Approximate values: calculated results with some random noise added.

The approximate r2SCAN+rVV10 with HSE06 band edges prediction for the conduction band lineup (top layer measured from the bottom layer) of monolayer SnSe₂ stacked on monolayer MoSi₂N₄ is -1.5 eV.
Q: What is the approximate r2SCAN+rVV10 with HSE06 band edges conduction band lineup (top layer measured from the bottom layer) for monolayer MoₓW₁₋ₓSe₂ (x = 0.75) stacked on monolayer PtSe₂? A: about 0.11 eV.
The approximate r2SCAN+rVV10 with HSE06 band edges data give the conduction band lineup (top layer measured from the bottom layer) for monolayer MoTe₂ stacked on monolayer MoSeTe as -0.61 eV.
Going by approximate r2SCAN+rVV10 with HSE06 band edges, the conduction band lineup (top layer measured from the bottom layer) for monolayer PtTeS stacked on monolayer GaSe should be -1.93 eV.
Based on approximate r2SCAN+rVV10 with HSE06 band edges, the conduction band lineup (top layer measured from the bottom layer) for monolayer LaOI stacked on monolayer PtSe₂ is estimated at 1.4 eV.
The approximate r2SCAN+rVV10 with HSE06 band edges value of the conduction band lineup (top layer measured from the bottom layer) for WSeTe on PdS2 is about 0.3 eV.
The approximate r2SCAN+rVV10 with HSE06 band edges prediction for the conduction band lineup (top layer measured from the bottom layer) of monolayer In2Se3-tet stacked on monolayer Bi₂Te₃ is 0.8 eV.
In approximate r2SCAN+rVV10 with HSE06 band edges, the conduction band lineup (top layer measured from the bottom layer) associated with monolayer Mg(OH)₂ stacked on monolayer MoSi₂N₄ is about 2.7 eV.
